Estimates, from a fitted model

For each compound: ML-estimated formation enthalpy [eV atom⁻¹]; ML-estimated volume per atom [Å³]
I6SeSn4 (space group C2/m) | -0.47 35.9
AgF4Fe | -2.10 13.30
AlBa4MoO8 | -2.99 16.01
Ge2O7Sm2 | -2.91 13.20
LaTi2Ni | -0.17 20.2
CrILi4O6 (space group C2/c) | -1.91 10.20
EuSn2 | -0.66 28.3
As5Li3Mn4Sr2 | -0.79 20.9
AgKTe (space group Pnma) | -0.71 30.4
Co2O | -0.69 10.38
Dy5P3 | -1.41 23.9
PdSi3 | -0.19 16.32
Cs2H4Ni | -0.26 22.2
SeF4 (space group C2/c) | -1.68 15.58
IrP | -0.60 14.25
Cd5Dy | -0.26 22.8